# Neural-network predictions for possibly hypothetical materials

[ML-r2SCAN meta-GGA] amorphous S18Hf23Mg38Te21 (remark: a learned potential made the glass): static dielectric constant = 16.3